Surrogate-model predictions

1. cubic NdHg(100)/cubic Ir(111): estimated r2SCAN+rVV10 work of separation 3.94 J/m²